Estimated by a model fitted to DFT

Q: What does ML-estimated r²SCAN+rVV10 give for LuPd (111)/Sc<sub>2</sub>Si<sub>2</sub>O<sub>7</sub> (010) (remark: this method failed a lab check: work of separation)?
A: The work of separation is 2.1 J/m².

Task: estimate the ML-estimated r²SCAN+rVV10 result for Pt (111)/ZnSnAs<sub>2</sub> (110) (remark: this method failed a lab check: work of separation).
Answer: work of separation 2.41 J/m²

Q: What does ML-estimated r²SCAN+rVV10 give for TiSi<sub>2</sub> (010) [Cmcm]/Ba<sub>2</sub>NF (0001) (remark: this method failed a lab check: work of separation)?
A: The work of separation is 1.26 J/m².

Q: What does ML-estimated r²SCAN+rVV10 give for BaNiF<sub>6</sub> (11-20)/RuSb<sub>2</sub> (010)?
A: The work of separation is 1.29 J/m².

Q: What does ML-estimated r²SCAN+rVV10 give for Fm-3m NbC(100) on P-3m1 Ni2In3(0001)?
A: The work of separation is 1.31 J/m².

Q: What does ML-estimated r²SCAN+rVV10 give for TmIn<sub>3</sub> (100)/Ag (100)?
A: The work of separation is 1.96 J/m².

Task: estimate the ML-estimated r²SCAN+rVV10 result for rhombohedral BaTiO<sub>3</sub> (11-20)/KDyS<sub>2</sub> (10-14).
Answer: work of separation 0.85 J/m²

Task: estimate the ML-estimated r²SCAN+rVV10 result for CrB (010)/Ba<sub>2</sub>ZnN<sub>2</sub> (001) (remark: this method failed a lab check: work of separation).
Answer: work of separation 2.4 J/m²

Task: estimate the ML-estimated r²SCAN+rVV10 result for I4/mmm VNi3(101) on Fm-3m TiN(100).
Answer: work of separation 3.06 J/m²

Q: What does ML-estimated r²SCAN+rVV10 give for TaN (10-10) [P-62m]/NbGe<sub>2</sub> (0001)?
A: The work of separation is 3.74 J/m².

Task: estimate the ML-estimated r²SCAN+rVV10 result for HoMg (110)/SrN<sub>2</sub>O<sub>6</sub> (110) (remark: this method failed a lab check: work of separation).
Answer: work of separation 2.76 J/m²

Q: What does ML-estimated r²SCAN+rVV10 give for RuO<sub>2</sub> (100)/TaAs (001)?
A: The work of separation is 4.67 J/m².